These calculated values have been blurred a little, so none is exact.

Evaluating the transition level (1+/2-) above E_v for C on O's site next to Zr on Hf's site in monoclinic HfO2 (P21/c) with approximate HSE06 gives about 3.20 eV.
For the n-type Schottky barrier height for single-layer HfS2 contacted by ZrN (100) (remark: this method failed a lab check: a barrier's change between two contacts, against spectra), the approximate r2SCAN+rVV10 with HSE06 band edges value is 0.1 eV.
As for silicon substituted for aluminum or gallium at the interface between AlAs and the GaAs(001) substrate (0.78 × 10¹⁴ atoms per square centimeter), the energy of segregation to the interface from within AlAs with approximate r²SCAN comes out at about -0.07 eV.
At the approximate r²SCAN level, the donor level (1+/0) above E_v for the silicon–vacancy complex (Si(Hf)–V(O)) in ferroelectric orthorhombic HfO2 is about 3.4 eV.
Question: For the aluminum–boron complex (Al(Si)–B(Si)) in low quartz (SiO2), what is the binding energy E_b (positive if bound) for E_F at midgap in approximate HSE06? Answer: about -1.21 eV.
At the approximate HSE06 level, the binding energy E_b (positive if bound) for neutral defects for N on C's site next to a vacancy of C in 3C-SiC (F-43m) is about 0.71 eV.
For the Cu Σ5(210) grain boundary with O at interstitial site 1, the approximate r²SCAN segregation energy per defect is -0.7 eV.
Approximate r²SCAN predicts the strongest segregation energy for zinc in palladium at 900 K to be about -0.19 eV.
Approximate r2SCAN+rVV10 with HSE06 band edges valence band step from LaOBr to SnS for 1L-LaOBr/1L-SnS (remark: this method failed a lab check: barrier for holes): about 3.20 eV.
For Zr on Y's site next to Zr on Y's site in cubic Y2O3 (Ia-3), the transition level (2+/0) above E_v expected from approximate HSE06 is 5.3 eV.
Modelling single-layer InSe contacted by Pt (100) with approximate r2SCAN+rVV10, one finds that the work per unit area to rigidly separate the interface is 0.9 J/m^2.
System: substitutional Al on Ge or Si sites at the Si0.5Ge0.5/Si(001) interface (1.69 × 10¹⁴ atoms per square centimeter) (remark: the alloy is an ordered stand-in); functional: approximate HSE06; ΔE for impurity transfer (bulk Si → bulk Si0.5Ge0.5): -0.4 eV.
